V$_{3}$Cr$_{2}$Au (P4/mmm)
functional: ML-r2SCAN meta-GGA
bulk modulus B$_{0}$: 127 GPa

Mg$_{4}$PdIn$_{3}$ (I4/m)
functional: ML-r2SCAN meta-GGA
bulk modulus B$_{0}$: 54 GPa

Ag$_{2}$PdZn$_{5}$ (I4/mmm)
functional: ML-r2SCAN meta-GGA
bulk modulus B$_{0}$: 118 GPa

MgLuPd$_{4}$Zn$_{2}$ (I$\bar{4}$2m)
functional: ML-r2SCAN meta-GGA
bulk modulus B$_{0}$: 123 GPa